| Crystal | Symmetry | Functional | Strongest infrared line's intensity [km/mol] |
|---|---|---|---|
| As$_4$BeMgSi$_2$ | I-4 | ML-DFT (r2SCAN) | 1009 |
| orthorhombic CuO$_2$Sr | - | ML-r²SCAN and HSE06 | 705 |
| B$_2$BaGe$_2$O$_8$ | C2/c | ML-DFT (r2SCAN) | 1824 |
| CsNb(NO4)2 | C2/m | ML-DFT (r2SCAN) | 4576 |
| CaCu$_4$O$_8$ | Cm | ML-r²SCAN+U and HSE06 | 1380 |
| MgNb4N10 | P1 | ML-DFT (r2SCAN) | 4608 |
| C12H12Tl2CdN2O2 | P-1 | ML-r²SCAN+rVV10 and r²SCAN | 1205 |
| O$_4$P$_2$Sr | P4$_2$/mbc | ML-DFT (r2SCAN) | 1537 |
| As(ZrO3)F | P21/c | ML-DFT (r2SCAN) | 1166 |
| BrO$_4$TmW | P-1 | ML-DFT (r2SCAN) | 1297 |
| AgGaOTe | Cc | ML-DFT (r2SCAN) | 585 |
| NaSbSe$_2$ | R-3m | ML-DFT (r2SCAN) | 1188 |